## Ca3Ta8Co3N15 (P21/m)
ML-r2SCAN results
enthalpy of formation: -1.14 eV/atom

## Au3BaZn2 (P6/mmm)
ML-r2SCAN results
enthalpy of formation: -0.50 eV/atom

## ClKO3 (R3m)
ML-r2SCAN results
enthalpy of formation: -0.80 eV/atom

## Hg2HfAu3 (Cmmm)
ML-r2SCAN results
enthalpy of formation: -0.25 eV/atom

## AuCu2Sb8Y4 (P-4m2)
ML-r2SCAN+rVV10 results
enthalpy of formation: -0.74 eV/atom

## Al2TeS (P3m1)
ML-rev-vdW-DF2 results
enthalpy of formation: -0.55 eV/atom

## Ca3Ni4O32S8Zn (C2/m)
ML-r2SCAN+U+rVV10 results
enthalpy of formation: -1.88 eV/atom

## Bi2CrO6Y (P2_1/c)
ML-r2SCAN+U results
enthalpy of formation: -2.23 eV/atom

## Hf2NbTe (P4/mmm)
ML-r2SCAN results
enthalpy of formation: -0.29 eV/atom

## Ac2Cs2O9P2 (P-1)
ML-r2SCAN+U results
enthalpy of formation: -3.09 eV/atom

## GaNP3 (Cmcm)
ML-r2SCAN results
enthalpy of formation: -0.16 eV/atom

## Br2Cl2OSSc4Se2 (P2/c)
ML-r2SCAN results
enthalpy of formation: -2.35 eV/atom

## CuSe3W (P-62m)
ML-r2SCAN results
enthalpy of formation: -0.40 eV/atom

## Pd14SbY (P4/mmm)
ML-r2SCAN results
enthalpy of formation: -0.32 eV/atom

## Y8CuAs3Te4 (R-3m)
ML-r2SCAN+rVV10 results
enthalpy of formation: -1.54 eV/atom

## AlN5WY2 (Cc)
ML-r2SCAN results
enthalpy of formation: -1.37 eV/atom

## Au4Ge7 (C2/m)
ML-r2SCAN results
enthalpy of formation: 0.08 eV/atom

## Mg4CS2N2 (Pmmn)
ML-r2SCAN+rVV10 results
enthalpy of formation: -1.09 eV/atom

## Ba3CaO12Ti4 (Im-3m)
ML-r2SCAN results
enthalpy of formation: -3.41 eV/atom

## AlBi3H6Pd2 (C2/m)
ML-r2SCAN+rVV10 results
enthalpy of formation: -0.05 eV/atom

## O24Pd5Sr15 (C2)
ML-r2SCAN results
enthalpy of formation: -2.30 eV/atom

## Ge23N32Pd (R-3m)
ML-r2SCANh results
enthalpy of formation: -0.04 eV/atom

## Ag5OF4 (I4/m)
ML-r2SCAN results
enthalpy of formation: -0.90 eV/atom

## Ta2Ti (Pm-3)
ML-r2SCAN results
enthalpy of formation: 0.10 eV/atom